About these data: all values are estimated by a machine-learned model of the named method and are neither calculated nor measured. Some random noise has been added.

In the case of TiN(001)/NaCl(001) (rock salt structure) with 1.2e15 S atoms per square centimetre between film and substrate (remark: this method failed a lab check: a work of adhesion's change between two substrates), the interfacial work of separation (both surfaces relaxed, impurity retained by the one that binds it more strongly) from ML-r2SCAN+rVV10 is about 0.47 J/m².
As for an overlayer of Cu(001) on VSi-ended A15-type V3Si(001) with B at an areal density of 6.9 nm^-2 at the buried interface (remark: this method has passed no lab check, and failed one on pairs that react), the relaxed work of adhesion with ML-r2SCAN+rVV10 comes out at 4.09 J/m².
The short answer is that the ML-r2SCAN+rVV10 work of separation for Al(111) in contact with C49-type TiSi2(010) across an interface containing Si at a dose of 1.0e15 cm^-2 (remark: this method has passed no lab check, and failed one on pairs that react) is 1.7 J/m2.
In ML-r2SCAN+rVV10, the relaxed work of separation (impurity left on the energetically preferred surface) associated with the Re(0001)/CrB-type VB(111) junction incorporating 6.7 B atoms per square nanometre (remark: this method has passed no lab check, and failed one on pairs that react) is 5.63 J/m2.
The ML-r2SCAN+rVV10 number for the work of adhesion (energy per area to part the interface into relaxed surfaces, leaving the impurity where the energy is lower) of the Y(0001)/tetragonal zirconia-type ZrO2(001) junction incorporating Ti at an areal density of 7.7 nm^-2 (remark: this method failed a lab check: a work of adhesion's change between two substrates) is 2.5 J/m².
The ML-r2SCAN+rVV10 number for the separation energy per unit area (after relaxation, impurity kept on the side that minimizes the energy) of the Ag(111)/Sr-ended SrHfO3(010) (orthorhombic perovskite structure) interface after the addition of 4.0 C atoms per square nanometre (remark: this method failed a lab check: a work of adhesion's change between two substrates) is 1.45 J/m².
ML-r2SCAN | an overlayer of Ni(001) on TiO2-ended cubic perovskite-type BaTiO3(001) with 1.0e15 atoms/cm² of B at the buried interface (remark: not checked against measurements) | interfacial work of separation | about 1.82 J/m²
For reference, the ML-r2SCAN+rVV10 film-substrate work of separation (including relaxation, with the impurity remaining on the surface where it is more stable) for an interface holding a sheet density of 5.6e14 N atoms per cm² between Ag(111) and Co2Si-type Ni2Si(210) (remark: this method has passed no lab check, and failed one on pairs that react) is 1.5 J/m².
The table lists the ML-r2SCAN relaxed work of separation (cost per unit area of detaching the film, with the impurity on the more favourable face) for Nb(110) bonded to ilmenite-type MgTiO3(10-14) with Mn at 13.3 atoms per nm² in between (remark: not checked against measurements) as 1.9 J/m².
The ML-r2SCAN+rVV10 value of the relaxed separation energy per unit area for an interface holding S impurities at 2.9e14 cm⁻² between Ta(110) and N-ended ε-Fe2N-type Ta2N(-12-11) (remark: this method has passed no lab check, and failed one on pairs that react) is about 2.97 J/m2.
ML-r2SCAN film-substrate work of separation (including relaxation, with the impurity remaining on the surface where it is more stable) for the interface between Al3Sc(111) and Sn-ended Zr2SnC(0001) (211 MAX structure) containing 0.50 ML of S (remark: not checked against measurements): 0.1 J/m².
The relaxed separation work for a film of Ru(0001) on Sr-ended orthorhombic perovskite-type SrSnO3(010) with 3.1e14 C atoms per square centimetre at the interface (remark: this method failed a lab check: a work of adhesion's change between two substrates), according to ML-r2SCAN+rVV10, is 1.1 J/m2.
